Rough figures, taken from calculations and perturbed at random.

Checked the approximate hybrid DFT (HSE06) metastable (3-/4-) thermodynamic transition level below the conduction band edge for the Si–O complex (Si$_{\mathrm{Hf}}$–O$_{\mathrm{i}}$) in polar orthorhombic hafnium dioxide (Pca2$_{1}$, #29) (remark: some electrons of Si_Hf–O_i(-4) may be the host's own) and got about 0.92 eV.
Approximate hybrid DFT (HSE06) puts the metastable (7+/6+) thermodynamic transition level below the conduction band edge for the Al–N complex (Al$_{\mathrm{La}}$–N$_{\mathrm{O}}$) in A-lanthanum(III) oxide (remark: the host may rearrange around Al_La–N_O(+7); Al_La–N_O(+7) may not be converged) at 4.35 eV.
Applied to the Cd–Ga complex (Cd$_{\mathrm{Ga}}$–Ga$_{\mathrm{i}}$) in gallium(III) nitride, approximate hybrid DFT (HSE06) gives the metastable (2+/+) thermodynamic transition level below the conduction band edge as 0.0 eV.
The value we adopt for the approximate hybrid DFT (HSE06) metastable (-/2-) thermodynamic transition level below the conduction band edge of Zr on La's site next to a vacancy of La in hexagonal La2O3 (P-3m1) is about 4.01 eV.
